At the ML-r2SCAN meta-GGA level, La7Hf3ZrC4N3 in C2/m shows an imaginary permittivity ε″ at 633 nm of 11.3.
According to ML-r2SCAN meta-GGA, orthorhombic Ni9SnP2 in Ama2, #40 has an imaginary permittivity ε″ at 633 nm of 18.8.
According to ML-r2SCAN meta-GGA, Sr3Al4Ga8Cu6Ru2 in Cm has an imaginary permittivity ε″ at 633 nm of 19.6.
At the ML-r2SCAN meta-GGA level, orthorhombic Sr20Ti16NiPd3 in Pmmm, #47 shows an imaginary permittivity ε″ at 633 nm of 13.7.
According to ML-r2SCAN meta-GGA, monoclinic SrAu6In2Si2 in C2/m, #12 has an imaginary permittivity ε″ at 633 nm of 21.1.
According to ML-r2SCAN meta-GGA, hexagonal Re3TcC2 in P63/mmc, #194 has an imaginary permittivity ε″ at 633 nm of 21.0.
According to ML-r2SCAN meta-GGA, Y2Rh8P in Immm has an imaginary permittivity ε″ at 633 nm of 24.6.
At the ML-r2SCAN meta-GGA level, orthorhombic CaScTa3AlZn7 in Amm2, #38 shows an imaginary permittivity ε″ at 633 nm of 20.2.
According to ML-r2SCAN meta-GGA, cubic La2VPN in Fd-3m, #227 has an imaginary permittivity ε″ at 633 nm of 10.6.
According to ML-r2SCAN meta-GGA, orthorhombic Mn8Ir9Au5Al4 in Amm2, #38 has an imaginary permittivity ε″ at 633 nm of 24.6.
According to ML-r2SCAN meta-GGA, Sc6PtAl5 in Cmmm has an imaginary permittivity ε″ at 633 nm of 24.1.
According to ML-r2SCAN meta-GGA, hexagonal FrNa2 in P63/mmc, #194 has an imaginary permittivity ε″ at 633 nm of 1.9.
According to ML-r2SCAN meta-GGA, cubic LaNiGe in P213, #198 has an imaginary permittivity ε″ at 633 nm of 21.6.
At the ML-r2SCAN meta-GGA level, orthorhombic Sc4AuInO in Cmcm, #63 shows an imaginary permittivity ε″ at 633 nm of 18.9.
According to ML-r2SCAN meta-GGA, YPd6As4 in P-6m2 has an imaginary permittivity ε″ at 633 nm of 13.2.
At the ML-r2SCAN meta-GGA level, orthorhombic TiAu5Al4 in Immm, #71 shows an imaginary permittivity ε″ at 633 nm of 25.7.
At the ML-r2SCAN meta-GGA level, VFe8 in I4/mmm shows an imaginary permittivity ε″ at 633 nm of 24.5.
According to ML-r2SCAN meta-GGA, trigonal La2Hf4ScAl7Cd2 in P3m1, #156 has an imaginary permittivity ε″ at 633 nm of 22.5.
At the ML-r2SCAN meta-GGA level, orthorhombic Al7CuNiPd2 in Immm, #71 shows an imaginary permittivity ε″ at 633 nm of 10.8.
According to ML-r2SCAN meta-GGA, tetragonal Ca2CdCu4Si3 in P-4m2, #115 has an imaginary permittivity ε″ at 633 nm of 10.9.
At the ML-r2SCAN meta-GGA level, InGa3Sn2 in Cmmm shows an imaginary permittivity ε″ at 633 nm of 23.0.
According to ML-r2SCAN meta-GGA, rhombohedral Sr2Al10Pt9Rh in R32, #155 has an imaginary permittivity ε″ at 633 nm of 15.5.
At the ML-r2SCAN meta-GGA level, hexagonal In2AlSn3 in P63/mcm, #193 shows an imaginary permittivity ε″ at 633 nm of 23.4.
At the ML-r2SCAN meta-GGA level, tetragonal BaSrGe2Pd6Pt in P4/mmm, #123 shows an imaginary permittivity ε″ at 633 nm of 18.7.